ML-r2SCAN+rVV10 with HSE06 band edges gives a Li-on-Mg substitution (Li_{Mg}) in MgSnAs2 in I-42d (optimal growth conditions for forming the defect) (remark: further charges may be stable) a formation energy with Fermi level in mid gap of 0.6 eV.

ML-r2SCAN+rVV10 predicts that amorphous Te28In13S59 (remark: a learned potential made the glass) has a Young's modulus of 23 GPa.